# Properties predicted by machine learning for possibly hypothetical materials

Calculations on Pm-3m VRh3(100) on R-3m B(01-12) with ML-r²SCAN+rVV10 with HSE06 band edges (remark: this method failed a lab check) yield an n-type barrier height of 1.4 eV.

With ML-r²SCAN+rVV10 with HSE06 band edges, we obtain for a film of Zr3O(10-11) on cubic GaN(110) (remark: this method failed a lab check) an n-type barrier height of 0.7 eV.

With ML-r²SCAN+rVV10 with HSE06 band edges, we obtain for a film of VN(100) on SrS(100), fit 2 (remark: this method failed a lab check) an n-type barrier height of 1.3 eV.

Calculations on a film of ScPt(110) on AsS2(100) with ML-r²SCAN+rVV10 with HSE06 band edges (remark: this method failed a lab check) yield an n-type barrier height of 0.8 eV.

With ML-r²SCAN+rVV10 with HSE06 band edges, we obtain for Imm2 Cu2SnTe3(010) on P42/mnm MgF2(100) (remark: this method failed a lab check) an n-type barrier height of 2.9 eV.

With ML-r²SCAN+rVV10 with HSE06 band edges, we obtain for a film of Sb(0001) on Ca2SnO4(010) (remark: this method failed a lab check) an n-type barrier height of 1.1 eV.

Calculations on a film of Hf3Si2(110) on RbGeI3(100), fit 3 with ML-r²SCAN+rVV10 with HSE06 band edges (remark: this method failed a lab check) yield an n-type barrier height of 0.6 eV.

With ML-r²SCAN+rVV10 with HSE06 band edges, we obtain for a film of monoclinic MoO2(10-1) on PdF4(100) (remark: this method failed a lab check) an n-type barrier height of 1.0 eV.

With ML-r²SCAN+rVV10 with HSE06 band edges, we obtain for P42/mnm RuO2(100) on I-42d CuAlTe2(110), fit 2 (remark: this method failed a lab check) an n-type barrier height of 1.7 eV.

Calculations on P63/mmc C(0001) on P-3m1 Pr2O2Se(01-11) with ML-r²SCAN+rVV10 with HSE06 band edges (remark: this method failed a lab check; 4f levels left out) yield an n-type barrier height of 2.4 eV.

With ML-r²SCAN+rVV10 with HSE06 band edges, we obtain for a film of Al(110) on Cs2ZrCl6(110) (remark: this method failed a lab check) an n-type barrier height of 0.5 eV.

Calculations on a film of Zr2Ni(101) on CaAl4O7(100) with ML-r²SCAN+rVV10 with HSE06 band edges (remark: this method failed a lab check) yield an n-type barrier height of 1.1 eV.

With ML-r²SCAN+rVV10 with HSE06 band edges, we obtain for a film of HoTe(100) on Te(10-10) (remark: this method failed a lab check; 4f levels left out) an n-type barrier height of 0.3 eV.

With ML-r²SCAN+rVV10 with HSE06 band edges, we obtain for a film of SrTl(110) on InVO4(011) (remark: this method failed a lab check) an n-type barrier height of 0.8 eV.

With ML-r²SCAN+rVV10 with HSE06 band edges, we obtain for a film of CaAg(001) on LiBr(100) (remark: this method failed a lab check) an n-type barrier height of 1.8 eV.

Calculations on a film of ZrAl3(001) on MgS(100) with ML-r²SCAN+rVV10 with HSE06 band edges (remark: this method failed a lab check) yield an n-type barrier height of 1.0 eV.

With ML-r²SCAN+rVV10 with HSE06 band edges, we obtain for Pm-3m AuZn(100) on P63mc AlN(10-10) (remark: this method failed a lab check) an n-type barrier height of 3.0 eV.

With ML-r²SCAN+rVV10 with HSE06 band edges, we obtain for a film of TiSi2(010) [Cmcm] on CuGaS2(101) (remark: this method failed a lab check) an n-type barrier height of 1.1 eV.

With ML-r²SCAN+rVV10 with HSE06 band edges, we obtain for a film of LaS(100) on Li3As(0001) (remark: this method failed a lab check) an n-type barrier height of -0.3 eV.

With ML-r²SCAN+rVV10 with HSE06 band edges, we obtain for Im-3m Fe(110) on I4/mmm Ba4As2O(001) (remark: this method failed a lab check) an n-type barrier height of -0.1 eV.

Calculations on a film of CuAl(11-2) on Sr3SiO(100) with ML-r²SCAN+rVV10 with HSE06 band edges (remark: this method failed a lab check) yield an n-type barrier height of 0.7 eV.

Calculations on a film of Sc2C(01-11) on tetragonal ZrO2(100), fit 2 with ML-r²SCAN+rVV10 with HSE06 band edges (remark: this method failed a lab check) yield an n-type barrier height of 0.9 eV.

With ML-r²SCAN+rVV10 with HSE06 band edges, we obtain for a film of Ru(0001) on hexagonal MoS2(0001) (remark: this method failed a lab check) an n-type barrier height of 0.6 eV.

With ML-r²SCAN+rVV10 with HSE06 band edges, we obtain for a film of CoB(001) on Zn2SiO4(21-31) (remark: this method failed a lab check) an n-type barrier height of 1.5 eV.